Estimated by a model fitted to DFT

{"formula": "WC-type TaN", "case": "Pd_N bound to a nearest-neighbour N vacancy", "xc": "ML-estimated r2SCAN", "migration energy [eV]": 4.77}
{"formula": "In0.5Ga0.5As, with In and Ga in alternate (001) planes (the real alloy is mostly random)", "case": "Nb on interstitial sites [+1]", "xc": "ML-HSE06", "activation energy for migration [eV]": 0.96}
{"formula": "TiC", "sg": "Fm-3m", "case": "Pd migration by the vacancy mechanism, rock-salt, on Ti's site, paired with a vacancy of Ti", "xc": "estimated r2SCAN", "activation energy for migration [eV]": 4.79}
{"formula": "zinc-blende ZnS", "case": "+3 state of Br interstitial", "xc": "estimated r2SCAN", "hopping barrier for long-range diffusion [eV]": 1.11}
{"formula": "LaAlO3", "case": "interstitial Mo atoms [+4], rhombohedral", "xc": "ML-predicted r2SCAN", "long-range migration barrier [eV]": 2.36}
{"formula": "ZnSe", "sg": "F-43m", "case": "Be migration by the interstitial mechanism, zinc-blende, charge +2", "xc": "ML-r2SCAN", "migration barrier [eV]": 0.72}
{"formula": "polar orthorhombic hafnium(IV) oxide", "case": "interstitial vanadium diffusion, 3+ charge state", "xc": "ML-estimated r2SCAN", "migration barrier [eV]": 2.55}
{"formula": "In2O3", "case": "Mo_int in the +3 charge state, bixbyite", "xc": "ML-predicted r2SCAN", "rate-limiting migration barrier [eV]": 1.77}